Output of a DFT surrogate for known or invented materials

Nb6O (space group Cmmm, no. 65) was studied in ML-r2SCAN, where its daylight transmittance of a 10 nm film equals 17 %.
Within ML-r2SCAN, BSe5Ti4 (space group C2/m, no. 12) is found to have a daylight transmittance of a 10 nm film of 40 %.
Ni2Zn (space group Cmcm, no. 63) was studied in ML-r2SCAN, where its daylight transmittance of a 10 nm film equals 26 %.
Within ML-r2SCAN, C7Sc5W2 (space group Cmmm, no. 65) is found to have a daylight transmittance of a 10 nm film of 30 %.
Bi3Ni12Sb2Ti2 (space group Fmmm, no. 69) was studied in ML-r2SCAN, where its daylight transmittance of a 10 nm film equals 20 %.
Within ML-r2SCAN, AlGa2La (space group C2/m, no. 12) is found to have a daylight transmittance of a 10 nm film of 17 %.
Cr5Si3Ge2W5 (space group Pnma) was studied in ML-r2SCAN, where its daylight transmittance of a 10 nm film equals 19 %.
Ni3Pt4Ru2 (space group C2/m, no. 12) was studied in ML-r2SCAN, where its daylight transmittance of a 10 nm film equals 12 %.